non-crystalline Ge0.36Li0.27Y0.27Hf0.1O1.062N0.265 by ML-r²SCAN with HSE06's shift (remark: a learned potential made the glass; this method failed a lab check) -> refractive index at 633 nm 1.972
amorphous Al69P31 oxide by ML-r²SCAN with HSE06's shift (remark: a learned potential made the glass; this method failed a lab check) -> refractive index at 633 nm 1.583
non-crystalline (GeO2)0.33(SiO2)0.32(TiO2)0.19(WO3)0.16 by ML-r²SCAN with HSE06's shift (remark: a learned potential made the glass; this method failed a lab check) -> refractive index at 633 nm 1.710
amorphous Sn67W20In13 oxide by ML-r²SCAN with HSE06's shift (remark: a learned potential made the glass; this method failed a lab check) -> refractive index at 633 nm 2.056
non-crystalline (Al2O3)0.515(SiO2)0.258(HfO2)0.227 by ML-r²SCAN with HSE06's shift (remark: a learned potential made the glass; this method failed a lab check) -> refractive index at 633 nm 1.719
amorphous In54Sn34Ga12 oxide by ML-r²SCAN with HSE06's shift (remark: a learned potential made the glass; this method failed a lab check) -> refractive index at 633 nm 2.091
amorphous Al87Lu13 oxide by ML-r²SCAN with HSE06's shift (remark: a learned potential made the glass; this method failed a lab check) -> refractive index at 633 nm 1.712
amorphous La65W21Cr14 oxide by ML-r²SCAN with HSE06's shift (remark: a learned potential made the glass; this method failed a lab check) -> refractive index at 633 nm 2.035